Estimates for ideal, clean interfaces

{"formula": "hexagonal Ti₅Si₃(101̄0) grown on cubic LaPb₃(100)", "xc": "ML-predicted r2SCAN+rVV10", "ideal work of separation (W_sep) [J/m^2]": 2.36}
{"formula": "Pm-3m NdB6(111) on Pnnm Pd2B(101)", "xc": "ML-predicted r2SCAN+rVV10", "ideal work of separation (W_sep) [J/m^2]": 2.17}
{"formula": "L12 ThRh₃(100) grown on TaN(101̄0) [P6̄m2]", "xc": "ML-predicted r2SCAN+rVV10", "ideal work of separation (W_sep) [J/m^2]": 3.34}
{"formula": "rhombohedral RbDyS₂(0001) grown on rhombohedral CaCN₂(011̄2)", "xc": "ML-predicted r2SCAN+rVV10", "ideal work of separation (W_sep) [J/m^2]": 0.18}
{"formula": "pyrite-type RuSe₂(100) grown on tetragonal BaZrN₂(001)", "xc": "ML-predicted r2SCAN+rVV10", "ideal work of separation (W_sep) [J/m^2]": 0.77}
{"formula": "orthorhombic LiC(101) grown on α-BiNbO₄(110)", "xc": "ML-predicted r2SCAN+rVV10", "ideal work of separation (W_sep) [J/m^2]": 0.8}
{"formula": "tetragonal BaNb₄O₆(100) grown on cubic BaSnO₃(100)", "xc": "ML-predicted r2SCAN+rVV10", "remark": "this method failed a lab check: work of separation", "ideal work of separation (W_sep) [J/m^2]": 3.53}
{"formula": "Sn-ended SrSnO₃(010)–Pt₃Sn(111) interface", "xc": "ML-predicted r2SCAN+rVV10", "remark": "this method failed a lab check: a work of adhesion's change between two substrates", "separation work [J/m^2]": 1.71}